monoclinic SmIn2S4 (#12) by ML-DFT-r2SCAN -> constant-volume specific heat capacity at 298 K 0.317 J/(g K)